Rough figures, taken from calculations and perturbed at random.

The value we adopt for the approximate r2SCAN+rVV10 work of separation of the CdZnTe₂(001) (P-4m2) [zincblende (100)]/IrAs₃(100) (Im-3) interface is 0.97 J/m^2.
Result for a F substitutional on O complexed with a Ca substitutional on Al in α-Al₂O₃, approximate HSE06 level, pairing energy for neutral pair from neutral constituents (positive = bound): 7.98 eV.
As for a Σ3(112) grain boundary in W with Si for its roomy atom, the energy of segregation per defect with approximate r2SCAN (Ansatz, on a learned potential's structure, grain ang: 18, mesh ang: 48, relaxed ang: 12) comes out at about -0.4 eV.
Turning to a Si antisite on the N site complexed with a Mg substitutional on Si in β-Si₃N₄ (#176), the approximate r²SCAN (+3/+1) defect level above the top of the valence band amounts to about 1.00 eV.
Q: What is the approximate HSE06 impurity segregation energy (interface minus bulk In₀.₅Al₀.₅P) for B substituting for Al, Ga or In at the In₀.₅Al₀.₅P/In₀.₅Ga₀.₅P(001) interface (1.55×10¹⁴ per cm²)? A: about -0.10 eV.
As for a Ge substitutional on Ga complexed with an Al substitutional on Ga in monoclinic Ga₂O₃, the pairing energy for n-type limit, E_F = E_c (positive = bound) with approximate HSE06 comes out at 0.06 eV.
According to approximate r²SCAN, the pairing energy for P_Si• + V_O× → (P_Si-V_O)• (positive = bound) for an O monovacancy complexed with a P substitutional on Si in zircon (ZrSiO₄) equals about 1.15 eV.
Within the approximate r²SCAN approximation, the activation barrier for migration along the (0 1 0) plane (upper bound) for V_Hf-mediated Ta_Hf diffusion in HfO₂ (#29, polar orthorhombic, q=-3) takes the value about 2.69 eV.
Checked the approximate r2SCAN+rVV10 with HSE06 band edges conduction band lineup (PtO₂ measured from SnSb₂Te₄) for a PtO₂/SnSb₂Te₄ heterobilayer and got 0.36 eV.
For a Mg substitutional on Hf complexed with a Mg substitutional on Hf in o-HfO₂ (#29) (remark: Mg_Hf–Mg_Hf(-4) may not be converged), approximate HSE06 gives the (−2/−4) defect level above the top of the valence band as about 1.93 eV.
For a P monovacancy complexed with a Cd substitutional on Ga in cubic GaP (remark: v_P can rearrange into a lower defect), the pairing energy for Cd_Ga′ + V_P× → (Cd_Ga-V_P)′ (positive = bound) at the approximate HSE06 level of theory is about 0.7 eV.
Question: For V_Ga-mediated Si_Ga diffusion in GaSb (#216, zinc-blende, q=-2), what is the max. E_TS over solute jumps in approximate r²SCAN? Answer: 2.18 eV.
When Si dissolved in W at 900 K is treated with approximate r²SCAN, the grain-boundary segregation free energy ΔG_seg is -1.43 eV.
Based on approximate r²SCAN, the energy of the lowest-lying structure found with net charge 0 and pair distance 4.77 Å, referenced to the closest pair for a La substitutional on Hf complexed with a F substitutional on O in m-HfO₂ is estimated at 0.14 eV.
The approximate HSE06 functional places the pairing energy for neutral pair from neutral constituents (positive = bound) for a Ga monovacancy complexed with a Ca substitutional on Ga in β-Ga₂O₃ (#12) (remark: Ca_Ga–v_Ga(0) can rearrange into a lower defect; Ca_Ga–v_Ga can rearrange into a lower defect; v_Ga can rearrange into a lower defect) at 2.10 eV.
For reference, the approximate PBE0 (−1/−2) defect level above the top of the valence band for a native O interstitial complexed with a Cl substitutional on O in monoclinic ZrO₂ is 5.59 eV.
As for Sr₂Ta₂O₇(010) (Cmcm)/Sr₂NBr(10-14) (R-3m), the conduction band lineup (Sr₂Ta₂O₇ measured from Sr₂NBr) with approximate r2SCAN+rVV10 with HSE06 band edges comes out at -2.4 eV.
